CuMn(SO₄)₂ (P1̄, #2), (101̄) surface plane, from the bulk band edges; ML-r2SCAN; ionization energy 7.1 eV
Ba₃La₂Sb₄ (P1̄, #2), (201) surface plane, from the bulk band edges; ML-r2SCAN; ionization energy 3.4 eV
CdMg(SeO₄)₂ (P2₁/c, #14), (111) surface plane, from the bulk band edges; ML-r2SCAN; ionization energy 8.6 eV
Co2Si3Te3 (R-3), (14-50) surface, from the bulk band edges; ML-r2SCAN+rVV10; ionization energy 5.0 eV
RbCaMnBr₅ (C2/c, #15), (001) surface plane, from the bulk band edges; ML-r2SCAN+U+rVV10; ionization energy 7.1 eV
Cu2CdSiSeS3 (Cm), (010) surface, from the bulk band edges; ML-HSE06; ionization energy 6.3 eV
SiPt(CN)4 (P42/mcm), (111) surface, from the bulk band edges; ML-r2SCAN; ionization energy 7.7 eV
B₆O₃N₄ (P31m, #157), (101̄0) surface plane, from the bulk band edges; ML-HSE06; ionization energy 7.5 eV
CaFe2O4-type strontium scandate, (011) surface plane, from the bulk band edges; ML-HSE06; ionization energy 6.5 eV
CaFe₂Br₈ (C2/m, #12), (001) surface plane, from the bulk band edges; ML-r2SCAN+U+rVV10; ionization energy 7.5 eV
MnSe₂O₆F₂ (P2₁/c, #14), (010) surface plane, from the bulk band edges; ML-HSE06; ionization energy 9.6 eV
BaMg₂As₂ (Pnma, #62), (101) surface plane, from the bulk band edges; ML-HSE06; ionization energy 3.6 eV
Ca₄SbNSe (I4mm, #107), (213) surface plane, from the bulk band edges; ML-r2SCAN; ionization energy 2.9 eV
potassium hydride (Fm3̄m, #225), (100) surface plane, from the bulk band edges; ML-r2SCAN+rVV10; ionization energy 4.0 eV
Be₂Si₂AsSb₃ (C2, #5), (100) surface plane, from the bulk band edges; ML-HSE06; ionization energy 5.0 eV
RbErBr₄ (P2/c, #13), (010) surface plane, from the bulk band edges; ML-HSE06 (remark: 4f levels left out); ionization energy 7.3 eV